formula  space group  system  functional  remark  result
Ca2RuZrO6  P21/c  -  ML-r2SCAN+U and HSE06  -  refractive index 2.25
Rb12Sc3In11O26  R3  -  ML-r2SCAN shifted to the HSE06 gap  -  Abbe number 15.5
Ba4Mg3F14  P-62m  -  ML-r²SCAN  -  electron mass (in the ab plane) 0.60 m_e
Ti2VCu3Pt4  I-42m  -  ML-r²SCAN  -  reflectance (dip in reflectance) 53.2 %
Ba14Mg27Sb28  P3  -  ML-r²SCAN  -  Young's modulus 59 GPa
ScOF  P21/c  zirconium incorporated on the scandium sublattice (ZrSc), growth conditions most conducive to defect formation  ML-r2SCAN with HSE06 band edges  further charges may be stable  formation energy with Fermi level at valence band top (charge 0) 1.07 eV
Y8CAs3S3  I4/mmm  -  ML-r²SCAN  -  Young's modulus 139 GPa
Ni3Ga3Sn4  Im-3m  -  ML-r²SCAN  -  density 7.97 g/cm³
CdBeS2  I-42d  -  ML-r²SCAN  -  vibrational free energy (1000 K) -292 meV/atom
V7Ir2Se2  Pc  -  ML-r²SCAN  -  Poisson ratio 0.271
Ba3(Ge2O6)O  P63  -  ML-r2SCAN+rVV10  -  estimated least direct gap 4.31 eV
La3Mg3Bi2Au  P-62m  -  ML-r²SCAN  -  interband ε2 (5 eV) 7.56
CrNb2O8  C2/c  -  ML-r²SCAN  -  vibrational free energy (600 K) -35 meV/atom
amorphous Si19Ge15Te66  -  -  ML-r2SCAN+rVV10  a learned potential made the glass  mean coordination 2.7
La2Zr2O5Se2  I4/mmm  at T = 300 K  ML-r²SCAN  -  heat capacity weighted anharmonic linewidth percent of frequency 1.93
RbLuW2O8  C2/c  -  ML-r²SCAN  -  reflectance below the gap 0.114
NbV8GeMoPt  C2  -  ML-r²SCAN  -  mean phonon frequency 209 cm-1
RuSe2Cl  P21/c  -  ML-r2SCAN + SOC  -  conduction spin splitting 0.0 meV
SrLaAgCl6  P-31c  -  ML-r2SCAN+rVV10 shifted to the HSE06 gap  -  refractive index at long wavelengths 1.72
Y2Pt4P3  I-4m2  -  ML-r²SCAN  -  elastic constant (C11) 219 GPa
CuAu(101) on Si3N4(0001) (β-silicon nitride structure)  -  -  ML-r2SCAN+rVV10  -  spacing 1.77 Å
La2CaTiO6  P21/c  hydrogen at an interstitial site (H(i)), growth conditions most conducive to defect formation  ML-r2SCAN with HSE06 band edges  further charges may be stable  formation energy with Fermi level at valence band top (charge +1) -1.94 eV
RbTl3Cl4  Cmmm  -  ML-r2SCAN + SOC  -  valence spin splitting 0.00 meV
Hg2CdS3  Fdd2  -  ML-r²SCAN  -  largest shear d 26.3 pC/N